Approximate values from a learned model for possibly hypothetical materials (not first-principles results):

| crystal | symmetry | functional | states at Fermi level [per eV per atom] |
|---|---|---|---|
| cubic VTc$_{2}$Sb | Fm$\bar{3}$m | ML-r2SCAN+rVV10 | 0.19 |